Estimates for ideal, clean interfaces

## Cu2HgSiTe4(110)/BeS(110) stack
estimated r2SCAN+rVV10 results
work of separation W_sep: 0.36 J m⁻²

## Rh(100)/Pt3Ge(211) stack
estimated r2SCAN+rVV10 results
work of separation W_sep: 4.13 J m⁻²

## CdCN2(01-12)/Zn2PN3(100) stack
estimated r2SCAN+rVV10 results
work of separation W_sep: 0.84 J m⁻²

## Ta2C(0001)/trigonal SiO2(10-10) stack
estimated r2SCAN+rVV10 results
remark: this method failed a lab check: work of separation
work of separation W_sep: 3.49 J m⁻²

## YRh2(111)/NbRh3(100) stack
estimated r2SCAN+rVV10 results
work of separation W_sep: 4.05 J m⁻²

## Ir2Si(001)/Ta2C(01-11) stack
estimated r2SCAN+rVV10 results
work of separation W_sep: 4.13 J m⁻²

## BiOCl(001)/Cu3TaSe4(100) stack
estimated r2SCAN+rVV10 results
work of separation W_sep: 0.51 J m⁻²

## Ta5Ge3(101)/Nb(110) stack
estimated r2SCAN+rVV10 results
work of separation W_sep: 3.99 J m⁻²